# ML estimates for known or invented materials

When single-layer SnO on a TaS₂ electrode is calculated with ML-r2SCAN+rVV10, the unrelaxed work of separation is 0.3 J/m².

When single-layer MoSi₂N₄ on a NiSi₂ (111) electrode is calculated with ML-r2SCAN+rVV10, the unrelaxed work of separation is 0.3 J/m².

When single-layer antimonene on a Ni (100) electrode is calculated with ML-r2SCAN+rVV10, the unrelaxed work of separation is 2.0 J/m².

When monolayer h-BN on Sb(01-12) is calculated with ML-r2SCAN+rVV10, the unrelaxed work of separation is 0.3 J/m².

We ran ML-r2SCAN+rVV10 on single-layer MoSSe (S side down) on a RuAl (110) electrode and found that its unrelaxed work of separation is 1.6 J/m².

When monolayer MoSSe (S side down) on PdTe2 is calculated with ML-r2SCAN+rVV10, the unrelaxed work of separation is 0.3 J/m².

When single-layer PtSe₂ on an In (101) electrode is calculated with ML-r2SCAN+rVV10, the unrelaxed work of separation is 0.6 J/m².

When single-layer ZrSe₂ on a Tl (0001) electrode is calculated with ML-r2SCAN+rVV10, the unrelaxed work of separation is 0.6 J/m².